- cubic AuPt<sub>2</sub>(211) [Fm-3m]: ML-r2SCAN meta-GGA E<sub>vac</sub> − E<sub>F</sub> 5.45 eV
- tetragonal Be<sub>2</sub>Ga<sub>2</sub>N<sub>4</sub>Sr [P4/m]: ML-r2SCAN meta-GGA bulk modulus 156 GPa
- PtSi/c-BN (001) contact: ML-r²SCAN with HSE06 band edges (remark: this method failed a lab check) electron barrier height 3.06 eV
- VBN2 [Pca21]: ML-r2SCAN meta-GGA estimated band gap 0.15 eV
- SrNi2As2 [I4/mmm], (112) surface: ML-r2SCAN meta-GGA γ<sub>surf</sub> 0.70 J m-2
- melt-quenched amorphous Sb–Te–S (13 at.% Sb, 83 at.% Te and 4 at.% S): ML-r2SCAN meta-GGA (remark: a learned potential made the glass) static k value 41.3
- β-AlGaO<sub>3</sub>/β-Al<sub>0.5</sub>In<sub>0.5</sub>GaO<sub>3</sub> heterojunction, (010) orientation, at the in-plane lattice constant of β-Al<sub>0.25</sub>In<sub>0.25</sub>Ga<sub>1.5</sub>O<sub>3</sub>: an ML model of a dielectric-dependent hybrid+SOC (remark: this method failed a lab check) VBO (β-AlGaO<sub>3</sub> relative to β-Al<sub>0.5</sub>In<sub>0.5</sub>GaO<sub>3</sub>) -0.19 eV
- melt-quenched amorphous Si-Zr-O-N (cation ratio Si:Zr = 73:27, N/(N+O) = 0.5): ML-r²SCAN with HSE06's shift (remark: a learned potential made the glass; this method failed a lab check) estimated Tauc gap energy E<sub>T</sub> 3.73 eV
- Ba12Sb8Te7S21 [P-1], temperature: 300: ML-r²SCAN+rVV10 isotope-pure κ<sub>ph</sub> at T = 300 K, averaged over directions (BTE, r2SCAN) 0.58 W m⁻¹ K⁻¹
- melt-quenched amorphous Ge–Si–Sb–Se (34 at.% Ge, 32 at.% Si, 4 at.% Sb and 30 at.% Se): ML-r²SCAN+rVV10 (remark: a learned potential made the glass) mass density 4.19 g/cm³
- tetragonal HgS<sub>2</sub>Zn [I-42d]: ML-r²SCAN+rVV10 (remark: without LO-TO splitting) maximum zone-center phonon frequency (no LO-TO splitting) 319 cm^-1
- orthorhombic As<sub>2</sub>SrZn<sub>2</sub>(001) [Pnma]: ML-r2SCAN meta-GGA γ<sub>surf</sub> 0.71 J m-2